AgRuO(PO4) (Pmc21) was studied in ML-r²SCAN, where its static dielectric constant ε<sub>0</sub> equals 16. Within ML-r²SCAN+rVV10 and HSE06, MnP2S6 (C2) is found to have a static dielectric constant ε<sub>0</sub> of 11. SrFe<sub>2</sub>V<sub>2</sub>O<sub>8</sub> (I4<sub>1</sub>cd) was studied in ML-r²SCAN+U and HSE06, where its static dielectric constant ε<sub>0</sub> equals 18. Within ML-r²SCAN and r²SCAN+rVV10, ZnBiAlS<sub>2</sub>Se<sub>2</sub> (P1) is found to have a static dielectric constant ε<sub>0</sub> of 17. Within ML-r²SCAN and PBEsol+U, CoGa2S4 (I-4) is found to have a static dielectric constant ε<sub>0</sub> of 9. Ga<sub>4</sub>GeTe<sub>4</sub> (I-4) was studied in ML-HSEsol, where its static dielectric constant ε<sub>0</sub> equals 13. YTmFeCl<sub>2</sub>O<sub>3</sub> (I4mm) was studied in ML-r²SCAN, where its static dielectric constant ε<sub>0</sub> equals 17. Cs<sub>2</sub>Tl<sub>8</sub>Al<sub>10</sub>TiSn<sub>9</sub>O<sub>40</sub> (P-4) was studied in ML-HSE06, where its static dielectric constant ε<sub>0</sub> equals 13. Sr<sub>6</sub>BiFe(BO<sub>3</sub>)<sub>6</sub> (R-3) was studied in ML-r²SCAN+U and HSE06, where its static dielectric constant ε<sub>0</sub> equals 14. Ra<sub>2</sub>SnO<sub>4</sub> (P4<sub>2</sub>/ncm) was studied in ML-HSE06, where its static dielectric constant ε<sub>0</sub> equals 18. Within ML-r²SCAN, Ca2Sn3O8 (C2/m) is found to have a static dielectric constant ε<sub>0</sub> of 9. Within ML-r²SCAN+U and PBEsol+U, Ca2HfO4 (I4/mmm) is found to have a static dielectric constant ε<sub>0</sub> of 57.